# Learned estimates of DFT results

## MoTeP (P-3m1)
ML-r2SCAN+rVV10 results
κL (avg., isotopically pure, 300 K, r2SCAN-BTE): 30.2 W m⁻¹ K⁻¹

## CrP₂O₇ (P2₁, No. 4), at 300 K
ML-r2SCAN+U results
lattice thermal conductivity without isotope scattering: 4.4 W m⁻¹ K⁻¹

## Sr2ErSc2FeSeO11 (P-31c), at 300 K
ML-r2SCAN+U results
lattice thermal conductivity without isotope scattering: 4.6 W m⁻¹ K⁻¹

## Mg₂PN₃ (C2/c, No. 15), at 300 K
ML-r2SCAN meta-GGA results
lattice thermal conductivity without isotope scattering: 18.8 W m⁻¹ K⁻¹

## Zn₂NCl (Pnma, No. 62)
ML-r2SCAN meta-GGA results
κL (avg., isotopically pure, 300 K, r2SCAN-BTE): 1.82 W m⁻¹ K⁻¹

## ZrRbCsTe₃ (P2₁/c, No. 14), temperature: 300
ML-r2SCAN meta-GGA results
κL (avg., isotopically pure, 300 K, r2SCAN-BTE): 0.310 W m⁻¹ K⁻¹

## cesium hexachlorotechnetate (Cs₂TcCl₆) (Fm3̄m, No. 225), at 300 K
ML-r2SCAN+rVV10 results
lattice thermal conductivity without isotope scattering: 0.93 W m⁻¹ K⁻¹

## double perovskite CoSr₂TeO₆, at 300 K
ML-r2SCAN+U results
lattice thermal conductivity without isotope scattering: 2.69 W m⁻¹ K⁻¹